Ca1 Li1 N1 (space group P4/nmm, tetragonal) | ML-r2SCAN meta-GGA (remark: without LO-TO splitting) | maximum zone-center phonon frequency (no LO-TO splitting) 572 cm^-1
Si0.46875Ge0.4375Sn0.09375/Si, (110) orientation, at the in-plane lattice constant of Si0.5Ge0.5 | ML-HSE06 with spin–orbit coupling (remark: this method failed a lab check) | barrier height for holes going from Si0.46875Ge0.4375Sn0.09375 to Si 0.57 eV
Fm-3m Al(110) on P42/nmc Zn3Sb2(100), fit 2 | ML-r2SCAN+rVV10 with HSE06 band edges (remark: this method failed a lab check) | electron injection barrier 0.31 eV
non-crystalline Ge31Se49Te20 | ML-r2SCAN+rVV10 (remark: a learned potential made the glass) | Young's modulus of elasticity 17.2 GPa